Surrogate-model predictions

At the estimated r2SCAN+rVV10 level, P63mc AlN(10-10) on I41/amd YPO4(110) shows a separation work of 1.11 J/m^2. At the estimated r2SCAN+rVV10 level, a film of Ir2P (110) on YP (100) shows a separation work of 2.05 J/m^2. According to estimated r2SCAN+rVV10, a film of GdSb (100) on InBi (001) has a separation work of 0.62 J/m^2. According to estimated r2SCAN+rVV10, a film of AuSn (0001) on TmOI (001) (remark: this method failed a lab check: work of separation) has a separation work of 0.46 J/m^2. According to estimated r2SCAN+rVV10, a film of Ir (111) on monoclinic tungsten trioxide-type WO3 (010) (remark: this method failed a lab check: a work of adhesion's change between two substrates) has an ideal work of separation (W_sep) of 0.64 J/m^2. At the estimated r2SCAN+rVV10 level, Pm-3m Ti3AlC(100) on P21/m Ir4Si5(001) shows a separation work of 3.55 J/m^2. At the estimated r2SCAN+rVV10 level, a film of YGe3 (010) on Cd (0001) shows a separation work of 1.65 J/m^2. According to estimated r2SCAN+rVV10, a film of GeS (100) on SnF3 (100) has a separation work of 0.19 J/m^2.